# Properties predicted by machine learning (not calculations)

[ML-HSE06 + SOC] CdSe/AlAs0.3125Sb0.6875 on ZnTe(001) (remark: this method failed a lab check): hole barrier from the first layer into the second = -1.0 eV
[ML-HSE06 + SOC] In0.1875Al0.125Ga0.6875As/CdMgS (Cd content 37.5%) heterojunction on In0.05Ga0.95As(001) (remark: this method failed a lab check): hole barrier from the first layer into the second = 2.0 eV
[ML-HSE06 + SOC] ZnSTe (Te content 43.75%)/AlGaAs (Al content 75%) heterojunction on InP(001) (remark: this method failed a lab check): hole barrier from the first layer into the second = -0.2 eV
[ML-HSE06 + SOC] AlAs/In0.0625Ga0.9375P0.6875As0.3125 heterojunction on GaAs(001) (remark: this method failed a lab check): hole barrier from the first layer into the second = -0.4 eV
[ML-HSE06 + SOC] Al0.8125Ga0.1875As0.8125Sb0.1875/Al0.25Ga0.75As0.75Sb0.25 heterojunction on GaP(110) (remark: this method failed a lab check): hole barrier from the first layer into the second = -0.4 eV
[ML-HSE06 + SOC] SiGe (Ge content 46.875%)/SiGe (Ge content 96.875%) heterojunction on Si0.875Ge0.125(001) (remark: this method failed a lab check): hole barrier from the first layer into the second = -0.5 eV
[ML-HSE06 + SOC] In0.375Ga0.625As0.8125P0.1875/InAlAs (In content 81.25%) heterojunction on InP(001) (remark: this method failed a lab check): hole barrier from the first layer into the second = 0.0 eV
[ML-HSE06 + SOC] GaSb/Al0.625Ga0.375As0.25Sb0.75 on InP(001) (remark: this method failed a lab check): hole barrier from the first layer into the second = 0.5 eV
[ML-HSE06 + SOC] In0.1875Ga0.8125As0.3125Sb0.6875/GaAsSb (Sb content 87.5%) heterojunction on In0.9375Ga0.0625P(110) (remark: this method failed a lab check): hole barrier from the first layer into the second = -0.1 eV
[ML-HSE06 + SOC] GaAs0.6875P0.3125/Si0.78125Ge0.21875 on Ge(110) (remark: this method failed a lab check): hole barrier from the first layer into the second = -0.1 eV
[ML-HSE06 + SOC] In0.625Al0.0625Ga0.3125As0.8125Sb0.1875/InAlAs (In content 81.25%) heterojunction on InP(001) (remark: this method failed a lab check): hole barrier from the first layer into the second = 0.3 eV
[ML-HSE06 + SOC] Al0.75Ga0.25N/In0.25Al0.75N on ZnO(0001) (remark: this method failed a lab check): hole barrier from the first layer into the second = -0.1 eV